Estimates, from a fitted model

compound | ML-estimated linear thermal expansion coefficient [10⁻⁶ K⁻¹]
Se5S is 30.6
TmSbO4 is 6.9
Mg2.99Y0.01Sb1.23Bi0.77 is 21.1
Ti3C2Ge0.6Si0.4 is 9.2
Ti3FeSiN is 9.7
manganese vanadium molybdenum oxide (Mn9V6MoO26) is 8.2
silver zinc indium selenide (AgZn2InSe4) is 7.1
LiBrO2 is 33.9
Co2PHO5 is 9.1
magnesium manganese yttrium antimonide (Mg3.39Mn0.1Y0.01Sb2) is 22.2
europium bismuth bromide (EuBiBr5) is 24.5
potassium copper gold carbide (KCu0.08Au0.92C2) is 20.1
ruthenium oxide (Ru3O2) is 7.8